CoIn4O8 [C2/m] | ML-r²SCAN | predicted band-gap energy 0.7 eV
Ti3Pt/SiO2 gate stack | ML-r²SCAN (remark: a learned potential made the glass; this method failed a lab check) | eWF 3.8 eV